Estimated by a model fitted to DFT

4H-SiC (P63mc, hexagonal), Se_C–F_C complex by estimated HSE06 (remark: shallow levels aren't counted) => (0/-1) charge transition level below the CBM 0.15 eV
ZrHfO4 (Pc, monoclinic), Sc_Hf–B_Hf complex, alloy with ordered site occupancy by ML-predicted HSE06 (remark: shallow levels aren't counted) => (0/-2) charge transition level below the CBM 4.11 eV
monoclinic HfO2 (P21/c, monoclinic), F_i–La_Hf complex by ML-predicted HSE06 (remark: shallow levels aren't counted) => (+1/0) charge transition level below the CBM 5.28 eV